A fitted model's guesses.

With ML-DFT (r2SCAN), we obtain for InSiSe3 (space group I4mm, No. 107) a formation enthalpy of -0.49 eV per atom.
With ML-r²SCAN+rVV10, we obtain for InAl2BiSb2 (space group P3m1) an incompressibility of 49.2 GPa.
Calculations on C12H10Br2O6 (space group P21/c, No. 14) with ML-hybrid DFT (HSE06) yield a predicted band gap of 3.65 eV.
Calculations on the LaScxLu1−xO3 (x = 0.75)–Ba0.5Pb0.5Hf0.75Ti0.25O3 heterointerface on BaSnO3(001) with an ML model of a dielectric-dependent hybrid + SOC (remark: this method failed a lab check) yield a valence band offset E_v(first layer) − E_v(second layer) of -0.23 eV.
Calculations on a dilute Ag solute in Ni (space group P63/mmc) with ML-DFT (r2SCAN) yield a solution energy relative to the elemental solute of 1.21 eV.
Calculations on Fr2BaP2O6 (space group R-3m, No. 166) with ML-hybrid DFT (HSE06) yield an ε_∞ of 2.83.
Calculations on Zn2Fe3InO8 (space group I4/mcm, No. 140) with ML-HSE06, on the structure from r²SCAN+U yield an ε_∞ of 4.60.
With ML-r²SCAN+rVV10 with HSE06 band edges, we obtain for tetragonal YSi2(001)/cubic Cu3TaSe4(110) (remark: this method failed a lab check) an n-SBH of 1.27 eV.
With ML-DFT (r2SCAN), we obtain for La2Mo2O9 (space group P-1) a static ε_r of 20.3.
With an ML model of a dielectric-dependent hybrid + SOC, we obtain for LaAlO3/KNb0.5Sb0.5O3 on KNbO3(001) (remark: this method failed a lab check) a valence band offset E_v(first layer) − E_v(second layer) of 0.37 eV.
Calculations on F_O in strontium tungstate (space group P4/nbm, No. 125) with ML-r²SCAN with HSE06 band edges (remark: further charges may be stable) yield a transition level ε(+/0) measured from the VBM of 3.92 eV.
Calculations on the (010) surface of Cr5B2 (space group C2/c, No. 15) with ML-DFT (r2SCAN) yield a work function of 4.29 eV.